Estimates, from a fitted model

For each compound: ML-estimated shear modulus [GPa]; ML-estimated modulus of compression [GPa]; ML-estimated volume per atom [Å³]; ML-estimated linear thermal expansion coefficient [10⁻⁶/K]
Pt₀.₂Ca₀.₈: 12.3, 29, 35.0, 20.3
CoSi₁.₈₃Al₁.₁₇: 85, 150, 13.49, 11.0
Zn₀.₉₈Co₀.₀₂O₂H₂: 16.7, 39, 10.47, 10.2
NiC: 94, 220, 8.58, 10.4
MnCs₂F₄: 16.4, 37, 20.1, 24.0
GaTi3C2: 127, 180, 12.53, 9.0
Ir₀.₉Ru₀.₁Sb₂ (No. 14): 74, 140, 21.7, 8.5
K₀.₉₆Na₀.₀₄NiPO₅H₂: 31.8, 55, 10.91, 17.3
TaBr: 16.2, 31, 24.0, 18.7
K8Na8Ga2O11: 19.4, 43, 16.61, 23.2
CuMnSi₂O₆ (No. 15): 51, 110, 10.83, 8.1
Ag₂V: 39.7, 110, 16.18, 15.0
Ga₄Ca₅O₁₁: 56, 140, 12.58, 11.1
Hg₀.₃Mg₂.₇Sb₁.₄₉₂₅Bi₀.₄₉₇₅Te₀.₀₁: 15.1, 43, 26.9, 20.1
NdTaNbCoO8: 77, 150, 12.10, 7.3
BaNi₂As₁.₉₃P₀.₀₇: 30.1, 65, 20.0, 15.5